Estimates, from a fitted model

ML-estimated fundamental gap [eV]:
Ca0.96Cd0.04AlSiO4F = 7.7
Fe2P4Ba3O16 = 2.6
Mn0.98Co0.02O = 3.8
La0.864Ca0.096FeO3 = 2.2
ZnH4C3OBrN3 (P2_1/c) = 4.3
MoPb3I2O5 = 2.7
ReSSe0.75O0.25 = 1.1
BaSnS3 = 1.7
Rb2CuBr4 = 1.7
Hg0.67Cd0.33Te = 0.23
K2Hg2.94Zn0.06Ge2Se8 = 2.1
NbRuO4 = 0.9
BaMoO3(SO3) = 3.7
AsMnSiSe4 = 1.8
Ti2Ga16Ir3O14 = 1.9
LaP0.9V0.1S4 = 2.5
Cd0.9Pb0.1Se = 1.7
Se1.95Cl0.7Br0.3 = 1.9
Li2Zn0.98Hg0.02SnS4 = 2.9
Na0.5Ge0.99Zr0.01Pb1.75S4 = 2.1
Zn0.81Mn0.19S = 3.5
As2H18OsC6Br4 = 2.8
IO2P3 (C2/c) = 2.6
KInSnS1.6O2.4 = 2.9
PH4Br = 5.3
Mg0.7Cd0.3Te = 2.7
ZnIn4Sb4Se = 0.45
CaLa0.99Nd0.01Al3O7 = 6.3
Cs2Hg6Mg3Si3Te16 = 1.4
CsPb0.2Sn0.8I3 = 1.3
KB(SO4)2 = 8.0
K2Cr2Cu4MoSe10 = 0.9